Estimates from a network trained on simulations for materials that may not exist (not simulated directly)

1. BaRb2Sb2 [Pc, monoclinic]: ML-r²SCAN+rVV10 shifted to the HSE06 gap onset of direct absorption at 10 per μm 1.75 eV
2. C5H4BrPO [Fdd2]: ML-r²SCAN+rVV10 shifted to the HSE06 gap onset of direct absorption at 10 per μm 4.45 eV
3. WHgRb2Se5 [C2/m, monoclinic]: ML-r²SCAN+rVV10 shifted to the HSE06 gap onset of direct absorption at 10 per μm 2.24 eV
4. RuAlSr2O6 [R-3m, rhombohedral]: ML-r²SCAN shifted to the HSE06 gap onset of direct absorption at 10 per μm 2.76 eV
5. C6H10O [P212121]: ML-r²SCAN+rVV10 shifted to the HSE06 gap onset of direct absorption at 10 per μm 6.26 eV
6. NpLiIn2Cl6 [Fm-3m, cubic]: ML-r²SCAN+rVV10 shifted to the HSE06 gap onset of direct absorption at 10 per μm 5.22 eV
7. Ba2PN3 [Cmce, orthorhombic]: ML-r²SCAN shifted to the HSE06 gap onset of direct absorption at 10 per μm 3.67 eV
8. SnTiTe3Se [Cmc2_1, orthorhombic]: ML-r²SCAN+rVV10 shifted to the HSE06 gap onset of direct absorption at 10 per μm 1.30 eV